Source of all values: a machine-learned model estimating the named method's output, not calculations or measurements. Some random noise has been added.

Note that the ML-r2SCAN segregation energy (minimum dopant energy over interface sites minus its energy within the semiconductor) for the amorphous Y0.8Al0.2O1.5/Si(001) interface with an extra Ru atom between lattice sites (remark: an idealized interface; a learned potential made the glass) is about -0.2 eV.
The table lists the ML-r2SCAN dopant segregation energy (best interface site relative to the semiconductor interior, negative if the interface is preferred) for an interstitial vanadium atom located at the Ge(111)/Sr boundary (remark: an idealized interface) as about -1.45 eV.
We consider substitutional Se on the Si site in the interfacial region of HfMo2/Si(110) (remark: an idealized interface), for which the ML-r2SCAN segregation energy (dopant energy at the best interface site minus that inside the semiconductor) is about -2.8 eV.
As for the IrSi/SiGe(001) heterointerface hosting Se substituting for Si (remark: an idealized interface), the interfacial dopant segregation energy with ML-r2SCAN comes out at -2.43 eV.
For the segregation energy (best interface site versus semiconductor bulk, negative values favour pile-up) for interstitial Co at the boundary between Ge(110) and a film of Pt (remark: an idealized interface), the ML-r2SCAN value is about -2.0 eV.
Density functional theory with ML-r2SCAN puts the interface segregation energy for an extra W atom between lattice sites at the Si(110) face beneath a layer of NbGe2 (CrSi2 type) (remark: an idealized interface) at about -2.7 eV.
Within the ML-r2SCAN approximation, the best-site segregation energy (interface minus semiconductor interior) for the W interstitial in the interfacial region of amorphous La0.8Si0.2O1.6/Si(001) (remark: an idealized interface; a learned potential made the glass) takes the value -0.8 eV.
As for B substituting for Si at the boundary between Si(001) and a film of amorphous Si0.9Ge0.1O2 (remark: an idealized interface; a learned potential made the glass), the interfacial dopant segregation energy with ML-r2SCAN comes out at -0.5 eV.
Question: For a single Si atom replacing Ge at the plane of contact between amorphous TiO2 and Ge(001) (remark: an idealized interface; a learned potential made the glass), what is the segregation energy per atom (most stable interface position minus a position inside the semiconductor) in ML-r2SCAN? Answer: -2.1 eV.
As for the Nb_i defect at the Y/Si(111) interface (remark: an idealized interface), the segregation energy with ML-r2SCAN comes out at -1.2 eV.
According to ML-r2SCAN, the minimum segregation energy (interface minus semiconductor interior, at the most favourable site) for Co at an interstitial site at the interface of BaGe6 on Si(110) (remark: an idealized interface) equals -1.38 eV.
Using ML-r2SCAN, we find that the dopant segregation energy (positive if the dopant prefers the semiconductor interior to every interface site) for S on the Ge sublattice placed at the Y-on-Ge(001) interface (remark: an idealized interface) is -4.3 eV.
When an interstitial Na atom where FeCo2Si (Heusler type) meets Si(110) (remark: an idealized interface) is treated with ML-r2SCAN, the segregation energy is about -0.9 eV.
In the case of a single Ru interstitial at the buried interface of Pt-covered Ge(001) (remark: an idealized interface), the energy of segregation (dopant at the optimal interface site minus dopant in the semiconductor) from ML-r2SCAN is -1.9 eV.
When Mg substituting for Ge in the interfacial region of LaSi/Ge(110) (remark: an idealized interface) is treated with ML-r2SCAN, the energy of segregation (dopant at the optimal interface site minus dopant in the semiconductor) is -1.04 eV.
